Estimated by a model fitted to DFT

| crystal | system | method | remark | transition level above valence band (-2/-3) [eV] |
|---|---|---|---|---|
| ferroelectric orthorhombic HfO2 | La_Hf substitutional defect and a vacancy left by a missing Hf atom side by side | ML-estimated HSE06 | shallow levels aren't counted | 1.99 |